A fitted model's guesses for materials that may not exist:

Within ML-RPBE, the InZrS2(0001) surface (P-6m2) is found to have an adsorption energy of O by RPBE of 0.50 eV. Within ML-r2SCAN+rVV10, 1L-PdS2/Rh(110) is found to have a unrelaxed work of separation of 2.54 J/m².